Surrogate-model predictions

With ML-estimated r2SCAN+rVV10, we obtain for NdScO3(100) covered by PtP2(110) an ideal work of separation of 1.45 J m-2.
With ML-estimated r2SCAN+rVV10, we obtain for YbSi2(11-20) covered by Ti2AlC(0001) an ideal work of separation of 3.25 J m-2.
With ML-estimated r2SCAN+rVV10, we obtain for Na3AgO2(001) covered by PbSb2O6(10-12) an ideal work of separation of 1.62 J m-2.
With ML-estimated r2SCAN+rVV10, we obtain for a Tl(0001) coating on LiAlO2(100) (remark: this method failed a lab check: a work of adhesion's change between two substrates) an ideal work of separation of 0.37 J m-2.
With ML-estimated r2SCAN+rVV10, we obtain for MgAs4(100) covered by RuB2(001) (remark: this method failed a lab check: work of separation) an ideal work of separation of 2.02 J m-2.
With ML-estimated r2SCAN+rVV10, we obtain for Nb2B3(111) covered by Ta(111) an ideal work of separation of 4.72 J m-2.
With ML-estimated r2SCAN+rVV10, we obtain for Au(100) covered by YB4(110) an ideal work of separation of 3.1 J m-2.
Calculations on ZnAs(010) covered by TaB(111) with ML-estimated r2SCAN+rVV10 (remark: this method failed a lab check: work of separation) yield an ideal work of separation of 2.41 J m-2.